Estimates, from a fitted model

ML-estimated bandgap [electron volts]:
Rb2HfBr2Cl4 = 4.4
InSb0.78P0.22 = 0.25
K₄S₁₁Ti₂ = 1.9
Sc₀.₂Fe₀.₈N = 0.40
Ga₄K₄Si₁₉ = 1.1
Cu₀.₉Ni₀.₁GeO₃ = 3.4
V₀.₄Ir₀.₅S₀.₆O₁.₅ = 1.4
La₂Lu₂O₇Sr = 5.4
AgLaSe₂ = 1.7
Cs₀.₅₂K₀.₄₈Na₂Sb = 0.8
La₁.₂Nd₀.₈CoTiO₆ = 1.6
GeRb₃Se₁₁Ta₂ = 1.6
KNdSiSe4 = 2.7
BrCu₆O₅P = 2.5
Cs₄Hg₀.₈Zn₀.₂Se₄HO₀.₅ = 1.8
CsDyZnSe₀.₆Te₂.₄ = 1.8
Li0.98Ag0.02TaS3 = 1.1
GaC₀.₉₅₂S₀.₉₄N₀.₉₅₂Cl₀.₀₆ = 3.9
Zn₀.₅₃Hg₀.₄₇S = 1.7
Rb2MoBr6 = 1.4
I₂Lu₂O₉Pt = 2.3
CrNbO₆Si = 2.7
KGaSi2O6 = 6.5
K₃Se₃Si = 3.1